{"compound": "BaCaCu5", "space_group": "Pmmm", "method": "ML-r2SCAN meta-GGA", "free-carrier plasma frequency [eV]": 4.5}
{"compound": "Sc2InN2", "space_group": "Immm", "method": "ML-r2SCAN meta-GGA", "free-carrier plasma frequency [eV]": 4.2}
{"compound": "YNb3", "space_group": "Pmmn", "method": "ML-r2SCAN meta-GGA", "free-carrier plasma frequency [eV]": 3.8}
{"compound": "ScCu4Cd", "space_group": "F-43m", "method": "ML-r2SCAN meta-GGA", "free-carrier plasma frequency [eV]": 4.7}
{"compound": "ZrTaO4", "space_group": "P2_1/c", "method": "ML-r2SCAN meta-GGA", "free-carrier plasma frequency [eV]": 2.3}
{"compound": "Ca2Co4Cu6AgGe8", "space_group": "Cm", "method": "ML-r2SCAN meta-GGA", "free-carrier plasma frequency [eV]": 3.0}
{"compound": "CeZnSbO", "space_group": "P4/nmm", "method": "ML-r2SCAN meta-GGA", "free-carrier plasma frequency [eV]": 0.6}
{"compound": "Ba2NiCuZn6", "space_group": "R-3m", "method": "ML-r2SCAN meta-GGA", "free-carrier plasma frequency [eV]": 3.2}
{"compound": "Sc4RhCu2Al", "space_group": "R-3m", "method": "ML-r2SCAN meta-GGA", "free-carrier plasma frequency [eV]": 3.8}
{"compound": "Ti2Pd3Sn", "space_group": "P4mm", "method": "ML-r2SCAN meta-GGA", "free-carrier plasma frequency [eV]": 2.7}
{"compound": "Mo2P3", "space_group": "C2/m", "method": "ML-r2SCAN meta-GGA", "free-carrier plasma frequency [eV]": 2.6}
{"compound": "Ba2Cu4AuSi3", "space_group": "P-4m2", "method": "ML-r2SCAN meta-GGA", "free-carrier plasma frequency [eV]": 4.1}
{"compound": "La2Mg3Zn2", "space_group": "C2/m", "method": "ML-r2SCAN meta-GGA", "Drude plasma frequency calculated with r2SCAN [eV]": 3.2}
{"compound": "Ti8VSb2", "space_group": "Immm", "method": "ML-r2SCAN meta-GGA", "free-carrier plasma frequency [eV]": 1.7}
{"compound": "Cr2TaSe6", "space_group": "C2/m", "method": "ML-r2SCAN+rVV10", "free-carrier plasma frequency [eV]": 2.0}
{"compound": "SnSr3Zn2", "space_group": "C2/m", "method": "ML-r2SCAN meta-GGA", "free-carrier plasma frequency [eV]": 2.2}